Crystal & Symmetry & Functional & 11 component of the elastic stiffness tensor in Voigt notation [GPa] \\
\hline
ZnCdSn2As4 & I-4 & ML-r2SCAN+rVV10 and r2SCAN & 88 \\
tetragonal MgBa$_4$ & I4/m & ML-r2SCAN meta-GGA & 17 \\
monoclinic La$_2$ScRu$_3$Pt$_{33}$ & C2/m & ML-r2SCAN meta-GGA & 328 \\
SrCr2P2 & I4/mmm & ML-r2SCAN meta-GGA & 133 \\